LaFr2AtO6 [Fm-3m] / ML-r2SCAN / estimated energy gap 1.5 eV
LiTa3O8(110) covered by Ru(10-11) / ML-r²SCAN+rVV10 (remark: this method failed a lab check) / work of separation W_sep 1.4 J/m^2
Al4GaAgTe8 [C2] / ML-r²SCAN and r²SCAN+rVV10 / optical dielectric constant 8.0
GaS [C2/m] / ML-r²SCAN+rVV10 (remark: without LO-TO splitting) / top zone-centre optical mode 379 cm⁻¹
CdCN2(11-20) covered by InBO3(10-11) / ML-r²SCAN+rVV10 (remark: this method failed a lab check) / work of separation W_sep 1.1 J/m^2
Zn2Ni4Mn2C [I4/mmm], (112)-oriented surface / an ML model of the study of adsorption in HSE06+D4 (starting from r²SCAN+rVV10's structures) / HSE06-D4 adsorption energy of CO -2.1 eV
YAgF5 [Immm] / ML-r2SCAN / E_f -3.0 eV atom⁻¹
ScTlSiSeS3 [Pccm] / ML-r2SCAN / m_h* 1.1 m0
P-3m1 Ta2C(01-11) on P-3m1 Tm2O2S(0001) / ML-r²SCAN+rVV10 with HSE06 band edges (remark: this method failed a lab check; 4f levels left out) / electron barrier height 1.1 eV
RuGa2Fe6 [P-62m] / ML-r2SCAN / E_f -0.1 eV atom⁻¹
ZnLa4AsSe2 [I4_1/amd] / ML-r2SCAN / estimated energy gap 0.0 eV
iodine in platinum at 500 K / ML-r2SCAN / segregation free energy at grain boundaries (ΔF_seg) -1.1 eV
Sc3K4 [R-3m], (10-14) surface / ML-r²SCAN+rVV10 / surface energy 0.3 J/m^2
Mo4Nb3TiC4 [P3m1] / ML-r2SCAN / shear modulus μ 140 GPa
Sn3Pt2 [P6_3/mmc], paired Pt-on-Sn and Sn-on-Pt antisites, charge: 0 / ML-r2SCAN / close anti-site pair energy 2.2 eV
FeSrAsO [P4/nmm] / ML-r2SCAN / E_f -1.6 eV atom⁻¹
Pd4GaAs [Pnma], (111) surface / ML-r2SCAN / WF 4.7 eV
ZrLi2TeO6 [R3], (10-11)-oriented surface / ML-r2SCAN / surface energy 1.3 J/m^2
SiFeN [I4mm] / ML-r2SCAN / intraband plasma frequency 3.0 eV
crystalline PtTc gate electrode on a-HfSiO4 / ML-r2SCAN (remark: a learned potential made the glass) / unrelaxed W_ad 1.2 J/m^2
amorphous Mo78Zr22 oxynitride with 48% N / ML-r²SCAN with HSE06's shift (remark: a learned potential made the glass; this method failed a lab check) / estimated Tauc gap energy E_T 2.9 eV
Ti2CdO5 [Cmcm] / ML-r2SCAN / effective mass of electrons 2.4 m0
IrRhMgO6 [P-31c] / ML-r2SCAN / E_f -1.2 eV atom⁻¹
RuCaS3 [P6_3/mmc], paired Ca-on-Ru and Ru-on-Ca antisites, charge: 0 / ML-r2SCAN / close anti-site pair energy 3.0 eV